# Neural-network predictions for real and hypothetical materials (not first-principles results)

ML-r²SCAN+rVV10 with HSE06 band edges predicts that orthorhombic SiSe₂(100) on cubic Si(111), coincidence cell 2 has a VBO (SiSe₂ − Si) of -1.35 eV. ML-r²SCAN+rVV10 with HSE06 band edges predicts that rhombohedral Ba₃Nb₂O₈(0001) on cubic SrF₂(111) has a VBO (Ba₃Nb₂O₈ − SrF₂) of 2.85 eV. ML-r²SCAN+rVV10 with HSE06 band edges gives cubic C(100) on rhombohedral BaNiF₆(101̄0) a VBO (C − BaNiF₆) of 2.42 eV. ML-r²SCAN+rVV10 with HSE06 band edges gives rhombohedral TiNb₃O₆(101̄1) on hexagonal ZnO(112̄0), coincidence cell 2 a VBO (TiNb₃O₆ − ZnO) of 1.86 eV. ML-r²SCAN+rVV10 with HSE06 band edges gives Fm-3m CaF2(111) on Fm-3m SnF3(100) a VBO (CaF₂ − SnF₃) of -2.41 eV. ML-r²SCAN+rVV10 with HSE06 band edges predicts that tetragonal BiOF(001) on cubic KBr(110) has a VBO (BiOF − KBr) of -0.78 eV. ML-r²SCAN+rVV10 with HSE06 band edges gives tetragonal TlAlF₄(001) on cubic Dy₂O₃(110) (remark: 4f levels left out) a VBO (TlAlF₄ − Dy₂O₃) of -0.79 eV. ML-r²SCAN+rVV10 with HSE06 band edges predicts that cubic CeO₂(111) on tetragonal TeO₂(101) has a VBO (CeO₂ − TeO₂) of -0.55 eV.